Approximate values from a learned model (not simulated directly)

compound	symmetry	theory	conduction-band effective mass [m_0]
NaCaBiCl6	P-31c	ML-r²SCAN+rVV10	1.88
Cs2 O12 Sn1 Te3	R-3m	ML-r2SCAN	0.32
Nd2 O5 Se2 Ti2	I4/mmm	ML-r2SCAN	0.90
K13 O13 Rb1 Rh2 Sb2	C2	ML-r2SCAN	15.0